In place of calculations or measurements, all entries below give a machine-learned model's estimate of what the named method would yield. Some random noise has been added.

In this work, the interface segregation energy (referenced to the dopant inside the semiconductor, negative if the best interface site attracts it) for a single Nb interstitial at the junction of YCu5 and Si(110) (remark: an idealized interface) at the estimated r2SCAN level is -1.29 eV.
For the Na(110)/LaAlO3(11-20) (rhombohedral perovskite structure) junction incorporating 3.7 atoms/nm² of N (remark: this method failed a lab check: a work of adhesion's change between two substrates), estimated r2SCAN+rVV10 gives the impurity-modified work of separation as 1.1 J/m2.
Question: For Ru(0001) on andalusite-type Al2SiO5(001) with 0.45 ML of S where the two meet (remark: not checked against measurements), what is the work of separation (relaxed separated slabs minus the joined interface, per unit area, with the impurity on its preferred side) in estimated r2SCAN? Answer: 0.11 J/m².
Estimated binding energy (cost of moving the two defects far apart, all species neutral) for substitutional Mg on the Ge site immediately neighbouring Cu at a site normally held by Ge in SiGe (estimated HSE06): 1.12 eV.
Based on estimated HSE06, the neutral-state binding energy for interstitial Cu taken up by a monovacancy in silicon is estimated at 3.3 eV.
Based on estimated HSE06, the binding energy (drop in energy from two distant neutral defects to one neutral pair) for the first-neighbour pair formed by an interstitial Zn atom and an extra O atom between lattice sites in Ge is estimated at about 1.0 eV.
Modelling Cu(111) on HfSiO4(100) (zircon structure) with S at 2/3 monolayer coverage between them (remark: not checked against measurements) with estimated r2SCAN, one finds that the relaxed work of separation (impurity left on the energetically preferred surface) is 0.1 J/m2.
Using estimated HSE06, we find that the incremental interstitial binding energy for the defect in silicon made by adding an extra W atom between lattice sites to a complex of one vacancy and four B on adjoining lattice sites (remark: all defects neutral) is 3.9 eV.
